All results below come from a machine-learned surrogate that estimates what the named method would give; none is a calculation or measurement. Some random noise has been added.

The surrogate HSE06 data give the full dissociation energy (cost of separating the cluster into a vacancy and individual dopants, all neutral) for a monovacancy with three C and one Ga substituted in its first shell in Si as about 2.9 eV.
In the surrogate HSE06 description of the N2Sb2V complex in silicon (remark: all defects neutral), the total binding energy is 8.1 eV.
For the Ag-on-Si substitution with one Nb atom in an interstitial position as its nearest neighbour in SiGe, ordered as zinc blende (the real alloy is random), the binding energy (neutral pair relative to its separate neutral parts, positive if bound) expected from surrogate HSE06 is 1.7 eV.
This section concerns one C atom in place of a host Si atom paired with Mo substituting for Si at nearest-neighbour distance in Si (Fd-3m) (remark: all defects neutral), whose binding energy in surrogate HSE06 is 0.9 eV.
Here the pairing energy (isolated neutral defects minus neutral pair, positive if bound) for a single Y atom replacing Ge in the first coordination shell of one Pd atom in an interstitial position in Ge is given by surrogate HSE06 as about 2.2 eV.
For the defect-pair binding energy for an interstitial N atom adjacent to one Zn atom in place of a host Si atom in SiGe, ordered as zinc blende (the real alloy is random) (remark: all defects neutral), the surrogate HSE06 value is 1.1 eV.
Within the surrogate HSE06 approximation, the neutral-pair binding energy for Hf on the Ge sublattice paired with substitutional Te on the Ge site at nearest-neighbour distance in Ge takes the value about 1.5 eV.
According to surrogate HSE06, the pair binding energy (neutral charge states, negative if unbound) for the nearest-neighbour configuration of an extra F atom between lattice sites and one Be atom in place of a host Si atom in SiGe, ordered as zinc blende (the real alloy is random) equals 1.5 eV.
If you need the stepwise interstitial binding energy for the defect in silicon made by adding an extra F atom between lattice sites to the vacancy-dopant cluster Sn2V (remark: all defects neutral), surrogate HSE06 gives 2.22 eV.
For the complex binding energy (sum of the two neutral formation energies minus that of the neutral pair) of B substituting for Si and Sr substituting for Si in adjacent positions in the SiGe, ordered as zinc blende (the real alloy is random) lattice, surrogate HSE06 yields 0.5 eV.
Result for a cluster of one Sb and one Si substituted next to a vacancy in Ge (Fd-3m) (remark: all defects neutral), surrogate HSE06 level, total cluster binding energy: about 1.6 eV.
Surrogate HSE06 puts the defect-defect binding energy for Ge with Mg at a site normally held by Ge sitting right next to interstitial Mo (remark: all defects neutral) at 2.12 eV.
Here the incremental interstitial binding energy for Ge (Fd-3m) containing a single Ru interstitial attached to the In2V complex (remark: all defects neutral) is given by surrogate HSE06 as 2.4 eV.
As for a complex of the As_Si substitutional defect and Nb at an interstitial site at nearest-neighbour separation in Si (Fd-3m) (remark: all defects neutral), the binding energy with surrogate HSE06 comes out at 0.5 eV.
